Estimates for ideal, clean interfaces

At the ML-predicted r2SCAN+rVV10 level, a cubic RuGe(100)/rhombohedral aluminum fluoride (01-12) stack shows a work of separation W_sep of 0.61 J m⁻².
At the ML-predicted r2SCAN+rVV10 level, a cubic niobium-tin(111)/trigonal zirconium diselenide (0001) stack (remark: this method failed a lab check: work of separation) shows a work of separation W_sep of 1.73 J m⁻².
According to ML-predicted r2SCAN+rVV10, an indium monoselenide (0001) [P-6m2]/cubic magnesium oxide (100) stack has a work of separation W_sep of 0.29 J m⁻².
According to ML-predicted r2SCAN+rVV10, a rhombohedral nickel titanate (0001)/rhombohedral Ca2AsI(0001) stack has a work of separation W_sep of 0.4 J m⁻².
According to ML-predicted r2SCAN+rVV10, a tetragonal CoPt(001)/cubic SrPd2(110) stack has a work of separation W_sep of 3.18 J m⁻².
According to ML-predicted r2SCAN+rVV10, a cubic YRh2(111)/cubic molybdenum(111) stack has a work of separation W_sep of 3.73 J m⁻².
At the ML-predicted r2SCAN+rVV10 level, an orthorhombic Rb2Se3(110)/cubic barium fluoride (111) stack shows a work of separation W_sep of 0.27 J m⁻².
At the ML-predicted r2SCAN+rVV10 level, a monoclinic Ba3P14(010)/rhombohedral Y6WO12(01-12) stack shows a work of separation W_sep of 1.19 J m⁻².
At the ML-predicted r2SCAN+rVV10 level, a cubic platinum(100)/cubic lithium sulfide (110) stack (remark: this method failed a lab check: work of separation) shows a work of separation W_sep of 1.83 J m⁻².
At the ML-predicted r2SCAN+rVV10 level, a cubic cobalt(111)/cubic silver(111) stack shows a work of separation W_sep of 2.69 J m⁻².
At the ML-predicted r2SCAN+rVV10 level, P-421c Pd4Se(100) on Pm-3m MgPd(111) shows a work of separation W_sep of 3.37 J m⁻².
At the ML-predicted r2SCAN+rVV10 level, I4/mmm Ba3In2O6(001) on P42/ncm AuI(001) shows a work of separation W_sep of 0.35 J m⁻².